In place of calculations or measurements, all entries below give a machine-learned model's estimate of what the named method would yield. Some random noise has been added.

The value we adopt for the ML-estimated r2SCAN work of adhesion (energy per area to part the interface into relaxed surfaces, leaving the impurity where the energy is lower) of the Pt(111)/rutile-type RuO2(100) stack with Cr impurities at 1.0e15 cm⁻² between the layers (remark: not checked against measurements) is 2.6 J/m².
The short answer is that the ML-estimated r2SCAN+rVV10 work of separation (relaxed separated slabs minus the joined interface, per unit area, with the impurity on its preferred side) for the W(110)/Ta-ended tungsten carbide-type TaN(10-12) interface with B at 1/4 monolayer coverage (remark: this method has passed no lab check, and failed one on pairs that react) is about 5.58 J/m2.
Entry for a layer of Sb(0001) on a substrate of TaN-ended TaN(11-21) (ε-TaN structure) with 3.6 atoms of N per square nanometre sandwiched between them (remark: not checked against measurements): ML-estimated r2SCAN impurity-modified work of separation = 0.23 J/m2.
[ML-estimated r2SCAN] The separation energy per unit area (after relaxation, impurity kept on the side that minimizes the energy) for Sb(0001) in contact with B-ended ScB2(11-21) (aluminium diboride structure) across an interface containing 13.4 atoms/nm² of Cl (remark: not checked against measurements) is about 0.78 J/m².
The ML-estimated r2SCAN+rVV10 number for the work of adhesion (energy per area to part the interface into relaxed surfaces, leaving the impurity where the energy is lower) of the Ca(111)/TiN(110) (rock salt structure) interface with a sheet density of 1.3e15 Mg atoms per cm² (remark: this method has passed no lab check, and failed one on pairs that react) is 1.3 J/m².
The separation energy per unit area (after relaxation, impurity kept on the side that minimizes the energy) obtained with ML-estimated r2SCAN+rVV10 for the Ir(111)/CaWO4(001) (scheelite structure) boundary decorated with N at 0.85 monolayer coverage (remark: this method failed a lab check: a work of adhesion's change between two substrates) is about 0.3 J/m².
